All values below are estimates from a machine-learned model of what the named method would give, not calculations or measurements. Some random noise has been added.

For a system consisting of the Moᵢ–Agᵢ complex in zinc-blende indium monophosphide (F4̄3m, #216), the ML-HSE06 binding energy (energy cost of separating the pair) for neutral defects is about 0.5 eV.
As for the Sn (100)/anti-anatase-type Mo₂N (101) boundary decorated with 3/4 ML of F (remark: not checked against measurements), the relaxed separation work (lower of the values for leaving the impurity on the film or on the substrate) with ML-r²SCAN comes out at about 0.07 J/m².
Based on ML-HSE06, the complex binding energy (positive means attraction) for neutral pair from neutral constituents for a defect pair of F substituting for Sb and interstitial Co in zinc-blende gallium(III) antimonide is estimated at 2.35 eV.
Question: For the complex formed by Ag in an interstitial position and Ti in an interstitial position in diamond-cubic germanium, what is the pairing energy for neutral defects (energy cost of separating the pair) in ML-HSE06? Answer: about 1.0 eV.
Checked the ML-r2SCAN+rVV10 relaxed separation energy per unit area for Mo (110)/Mo-terminated cubic perovskite-type SrMoO₃ (001) with S at 8.0 atoms per nm² between film and substrate (remark: this method has passed no lab check, and failed one on pairs that react) and got about 1.53 J/m².
Result for a single H interstitial placed at the TiPdGe (relaxed from COD 8102974)-on-Si (001) interface (remark: an idealized interface), ML-r²SCAN level, interfacial segregation energy: -0.49 eV.
Entry for a barium substitutional on silicon neighboring the vanadium interstitial in zinc blende SiGe (ordered alloy): ML-HSE06 pairing energy (neutral defects, energy released on pairing) = about 2.04 eV.
The value we adopt for the ML-r²SCAN interfacial work of separation (both surfaces relaxed, impurity retained by the one that binds it more strongly) of the interface between In (101) and Al-terminated γ-LiAlO2-type LiAlO₂ (101) containing O at a coverage of 0.89 ML (remark: not checked against measurements) is 2.15 J/m².
For Fe on Ti's site next to Hf on Ti's site in rutile TiO2 (P42/mnm), the binding energy of the complex for neutral pair from neutral constituents (positive means attraction) at the ML-HSE06 level of theory is 0.5 eV.
The binding energy (positive if they attract) (between neutral defects) for Cl on S's site next to Re on W's site in 2H-WS2 (P63/mmc), according to ML-HSE06, is 0.8 eV.
For an interface between HfSn and Ge (001) containing the Ag_i defect (remark: an idealized interface), the segregation energy per dopant atom expected from ML-r²SCAN is about -2.4 eV.
The ML-r²SCAN value of the work of separation (relaxed separated slabs minus the joined interface, per unit area, with the impurity on its preferred side) for the interface between W (110) and B-type pentoxide-type Nb₂O₅ (111) containing 6.9 atoms of S per square nanometre (remark: not checked against measurements) is 0.04 J/m².
ML-r²SCAN predicts the segregation energy (dopant energy at the best interface site minus that inside the semiconductor) for a-ScTaO₄ on Si (001) with substitutional Zn at the interface (remark: an idealized interface; a learned potential made the glass) to be -1.4 eV.
If you need the work of separation (relaxed separated slabs minus the joined interface, per unit area, with the impurity on its preferred side) for a film of Ag (001) on rutile-type SnO₂ (101) with 3.7 atoms of Cl per square nanometre at the interface (remark: this method failed a lab check: a work of adhesion's change between two substrates), ML-r2SCAN+rVV10 gives 0.8 J/m².
Turning to the VIr₃/Ge (001) heterointerface hosting substitutional B on the Ge site (remark: an idealized interface), the ML-r²SCAN segregation energy per atom (most stable interface position minus a position inside the semiconductor) amounts to -1.1 eV.
